Estimated by a model fitted to DFT

C on O's site next to Ga on Ge's site in rutile GeO2 [P42/mnm] was studied in ML-estimated HSE06 (remark: shallow levels aren't counted), where its trap level Et − Ev (3-/2-) equals 3.63 eV.
Within ML-estimated HSE06, the N-Cl pair (N(O)–Clᵢ) in hexagonal La₂O₃ (remark: shallow levels aren't counted) is found to have a trap level Et − Ev (2+/3+) of 1.7 eV.
Within ML-estimated HSE06, the P-Sn pair (P(O)–Sn(Hf)) in polar orthorhombic HfO₂ [Pca2₁, No. 29] (remark: shallow levels aren't counted) is found to have a trap level Et − Ev (-/+) of 2.56 eV.
Within ML-predicted HSE06, the O-Zr pair (O(N)–Zr(Si)) in β-Si₃N₄ [P6₃/m, No. 176] (remark: shallow levels aren't counted) is found to have a trap level Et − Ev (-/+) of 3.73 eV.
Sn on Si's site next to interstitial Fe in 4H-SiC [P63mc] was studied in ML-estimated HSE06 (remark: shallow levels aren't counted), where its trap level Et − Ev (0/+) equals 2.03 eV.
The Li-Mn pair (Liᵢ–Mnᵢ) in wurtzite GaN was studied in ML-estimated HSE06 (remark: shallow levels aren't counted), where its trap level Et − Ev (2+/3+) equals 1.08 eV.
The In-Y pair (In(Mo)–Y(Mo)) in 2H-MoS₂ was studied in ML-predicted HSE06 (remark: shallow levels aren't counted), where its trap level Et − Ev (2-/-) equals 0.38 eV.
The P-Mn pair (P(O)–Mnᵢ) in Cu₂O [Pn3̄m, No. 224] was studied in ML-estimated HSE06 (remark: shallow levels aren't counted), where its trap level Et − Ev (+/2+) equals 0.17 eV.
Ag on Si's site next to O on N's site in Si2N2O [Cmc21] was studied in surrogate HSE06 (remark: shallow levels aren't counted), where its trap level Et − Ev (0/+) equals 0.4 eV.
Within ML-predicted HSE06, a vacancy of Sr next to interstitial Cr in tetragonal SrTiO3 [I4/mcm] (remark: shallow levels aren't counted) is found to have a trap level Et − Ev (+/3+) of 0.6 eV.
Within ML-HSE06, the Be-Fe pair (Be(B)–Feᵢ) in h-BN (remark: shallow levels aren't counted) is found to have a trap level Et − Ev (0/+) of 2.21 eV.
Within surrogate HSE06, F on O's site next to In on Sc's site in cubic Sc2O3 [Ia-3] (remark: shallow levels aren't counted) is found to have a trap level Et − Ev (-/+) of 4.8 eV.
Within estimated HSE06, the Sb-Li pair (Sb(Hf)–Liᵢ) in HfZrO₄ [Pc, No. 7] (ordered alloy phase) (remark: shallow levels aren't counted) is found to have a trap level Et − Ev (0/2+) of 3.73 eV.
The H-Li pair (Hᵢ–Liᵢ) in zinc-blende GaP was studied in surrogate HSE06 (remark: shallow levels aren't counted), where its trap level Et − Ev (0/2+) equals 0.7 eV.
Within surrogate HSE06, the Mg-C pair (Mg(Si)–Cᵢ) in quartz (SiO₂) [P3₂21, No. 154] (remark: shallow levels aren't counted) is found to have an acceptor ionization energy (-/0) of 3.74 eV.
Be on Ga's site next to Mn on Ga's site in β-Ga2O3 [C2/m] was studied in ML-predicted HSE06 (remark: shallow levels aren't counted), where its trap level Et − Ev (0/+) equals 1.13 eV.
Ca on Al's site next to interstitial Cu in rhombohedral LaAlO3 [R-3c] was studied in estimated HSE06 (remark: shallow levels aren't counted), where its trap level Et − Ev (2-/0) equals 5.02 eV.
Within ML-predicted HSE06, the Y-F pair (Y(Ga)–Fᵢ) in InGaZnO₄ [P2/m, No. 10] (ordered alloy phase) (remark: shallow levels aren't counted) is found to have an acceptor ionization energy (-/0) of 0.91 eV.
The Bi-Ge pair (Bi(C)–Ge(C)) in C [Fd3̄m, No. 227] was studied in ML-estimated HSE06 (remark: shallow levels aren't counted), where its trap level Et − Ev (+/2+) equals 0.14 eV.
Within ML-HSE06, the Ga-Mn pair (Ga(Sn)–Mn(Sn)) in rutile SnO₂ (remark: shallow levels aren't counted) is found to have a trap level Et − Ev (+/2+) of 0.35 eV.
The Al-Mn pair (Alᵢ–Mnᵢ) in θ-Al₂O₃ [C2/m, No. 12] was studied in surrogate HSE06 (remark: shallow levels aren't counted), where its trap level Et − Ev (3+/4+) equals 2.59 eV.
A complex of substitutional Ag on the Zn site and substitutional B on the Zn site in B4 OZn was studied in ML-estimated HSE06 (remark: shallow levels aren't counted), where its trap level Et − Ev (0/+) equals 0.84 eV.
Within ML-HSE06, the Zr-Ti pair (Zr(Ti)–Tiᵢ) in anatase TiO₂ (remark: shallow levels aren't counted) is found to have a trap level Et − Ev (2+/3+) of 3.39 eV.
Within ML-HSE06, the Ba-Ca pair (Ba(Al)–Ca(Al)) in wurtzite AlN (remark: shallow levels aren't counted) is found to have a trap level Et − Ev (+/2+) of 0.33 eV.
Mn on Mg's site next to interstitial H in MgO [Fm-3m] was studied in estimated HSE06 (remark: shallow levels aren't counted), where its trap level Et − Ev (2+/3+) equals 0.87 eV.
The C-H pair (C(Zn)–Hᵢ) in zinc-blende ZnS was studied in ML-HSE06 (remark: shallow levels aren't counted), where its trap level Et − Ev (+/3+) equals 0.62 eV.
Within ML-HSE06, the W-C pair (W(Zr)–Cᵢ) in m-ZrO₂ (remark: shallow levels aren't counted) is found to have a trap level Et − Ev (4-/3-) of 5.17 eV.
A vacancy of Te next to a vacancy of Te in ZnTe [F-43m] was studied in ML-HSE06 (remark: shallow levels aren't counted), where its trap level Et − Ev (0/2+) equals 1.07 eV.
The Mn-K pair (Mn(W)–Kᵢ) in 2H-WSe₂ [P6₃/mmc, No. 194] was studied in ML-estimated HSE06 (remark: shallow levels aren't counted), where its trap level Et − Ev (0/+) equals 0.56 eV.
The Bi-Na pair (Bi(Si)–Naᵢ) in Si-I was studied in estimated HSE06 (remark: shallow levels aren't counted), where its trap level Et − Ev (0/+) equals 0.95 eV.
The Fe-Na pair (Fe(Ga)–Na(Ga)) in ZB GaAs was studied in surrogate HSE06 (remark: shallow levels aren't counted), where its trap level Et − Ev (3-/2-) equals 1.13 eV.
Within estimated HSE06, the As-Se pair (As(O)–Se(O)) in fluorite CeO₂ (remark: shallow levels aren't counted) is found to have a trap level Et − Ev (+/3+) of 1.84 eV.